AlC2LiO10Sr4 (I-42m) by ML-r2SCAN+rVV10 -> shear elastic modulus 49 GPa
ScAl3Te6 (I422), (100) surface by ML-r²SCAN -> IP 5.59 eV
Bi3Mn2O7 (P2_1) by ML-r2SCAN+U -> mh* 5.4 m₀
BaNi8Pd4 (I4/mmm) by ML-r²SCAN -> shear elastic modulus 49 GPa
As2Ni2SrY (P-3m1) by ML-r²SCAN -> bare plasma frequency ωpl 3.58 eV
H6N3RbSr (C2/c) by ML-HSE06 -> ion-clamped dielectric constant 2.63
ordered Mg0.25Zn0.75Se (P6_3mc) by ML-r2SCAN+rVV10 -> predicted bandgap 2.17 eV
CaGe4H2O4·2H2O (Cc) by ML-r2SCAN+rVV10 -> shear elastic modulus 14.0 GPa
Fm-3m Ca(110) on Pm-3m BaZrO3(100) by ML-r2SCAN+rVV10 with HSE06 band edges (remark: this method failed a lab check) -> n-type SBH 0.08 eV
OP3Pb4Sc8 (R-3m) by ML-r²SCAN -> bare plasma frequency ωpl 2.96 eV
Al4GeO8(20-1) (C2/m), from the bulk band edges by ML-r²SCAN -> IP 9.55 eV
melt-quenched amorphous FeAlB (atomic ratio Fe:Al:B = 45:43:12) by ML-r²SCAN (remark: a learned potential made the glass; the modulus is about 15% above a fully relaxed glass's) -> elastic modulus (E) 142 GPa
Np2RbS8Sb (Cm) by ML-r2SCAN+rVV10 -> predicted bandgap 0.49 eV
PaSc2Se6Tl2(101) (C2/m) by ML-r2SCAN+rVV10 -> IP 3.82 eV
double perovskite barium zinc tungstate, Pr substitutional on Ba (PrBa) by ML-HSE06 (remark: further charges may be stable; 4f levels left out) -> ε(+/0) − Ev 3.86 eV
BLaLiRh6(110) (F-43m) by ML-r²SCAN -> surface energy σ 1.79 J/m^2
Ca2Sc2O5 (Pbam) by ML-HSE06 -> predicted bandgap 5.02 eV
Al2CdLi2MgP4 (P1) by ML-r²SCAN -> static k value 11.4
double perovskite barium indium niobate, Mg substitutional on In (MgIn), growth conditions giving the lowest defect formation energy by ML-r2SCAN with HSE06 band edges (remark: further charges may be stable) -> formation energy for EF in the middle of the band gap -0.85 eV
BeCsF3 (C2/m) by ML-r²SCAN -> mh* 17.1 m₀
glassy SbTeSe (atomic ratio Sb:Te:Se = 9:11:80) by ML-r2SCAN+rVV10 (remark: a learned potential made the glass) -> elastic modulus (E) 14.3 GPa
Ir(111) on W5Si3(101) (W5Si3 structure) by ML-r2SCAN+rVV10 (remark: this method failed a lab check) -> work of separation 5.01 J/m^2
glassy Al–W–O–N (25.7 at.% Al, 12.1 at.% W, 37.4 at.% O and 24.9 at.% N) by ML-r2SCAN with HSE06's shift (remark: a learned potential made the glass; this method failed a lab check) -> predicted band gap energy by the Tauc method 3.53 eV
AgCa5Pd2 (I4/mcm) by ML-r²SCAN -> bare plasma frequency ωpl 2.94 eV
O5Ra2Te (Pnma) by ML-r²SCAN -> mh* 5.0 m₀
In0.125Al0.125Ga0.75As/Si0.15625Ge0.84375 interface grown on GaAs(001) by ML-HSE06 + spin-orbit coupling (remark: this method failed a lab check) -> conduction band discontinuity ΔEc (positive if higher in the second layer) 0.06 eV
C7HfMg8N16 (Fmm2) by ML-r²SCAN -> ΔHf -0.73 eV per atom
Ca4P8Sr (C2/m), O substitutional on P (OP) by ML-HSE06 (remark: further charges may be stable) -> ε(+/0) − Ev 1.36 eV
BaGaH5 (P2_1) by ML-r²SCAN -> static k value 10.0
YCrO3(001) [Pnma] on Cu2O(110) [Pn-3m] by ML-r2SCAN+rVV10 with HSE06 band edges -> valence band discontinuity ΔEv (positive if higher in the film) -1.27 eV
P21/m HfS3(001) on Fd-3m Si(110), fit 3 by ML-r2SCAN+rVV10 with HSE06 band edges -> valence band discontinuity ΔEv (positive if higher in the film) -0.72 eV
InP/GaAs0.125Sb0.875 on InAs(001) by ML-HSE06 + spin-orbit coupling (remark: this method failed a lab check) -> conduction band discontinuity ΔEc (positive if higher in the second layer) 0.30 eV